This document contains no calculations or measurements, only machine-learned estimates of what each named method would give. Some random noise has been added.

The best-site segregation energy for Be on the Si sublattice at the boundary between Si(111) and a film of VGe2 (remark: an idealized interface), according to ML-r2SCAN, is -1.51 eV.
Within the ML-r2SCAN approximation, the segregation energy (minimum dopant energy over interface sites minus its energy within the semiconductor) for the B-on-Si substitution at the interface of SiGe(110) with an overlayer of Lu (remark: an idealized interface) takes the value -1.0 eV.
Applied to Zn on a host lattice site at the amorphous Sc2O3/Si3Ge(001) interface (remark: an idealized interface; a learned potential made the glass), ML-r2SCAN gives the bulk-to-interface transfer energy (dopant energy at the best interface site minus that in the semiconductor) as -0.2 eV.
The table lists the ML-r2SCAN dopant segregation energy for interstitial B sitting between the Mo (bcc) film and the Si(111) surface (remark: an idealized interface) as about -4.37 eV.
The ML-r2SCAN interface segregation energy (referenced to the dopant inside the semiconductor, negative if the best interface site attracts it) for the B-on-Si substitution at the Ni3Sn4/Si(111) interface (remark: an idealized interface) is -0.7 eV.
Result for C occupying one Si site at the Si(001) face beneath a layer of Er5Si3 (remark: an idealized interface), ML-r2SCAN level, segregation energy (negative when the best interface site is more stable than a site inside the semiconductor): about -1.4 eV.
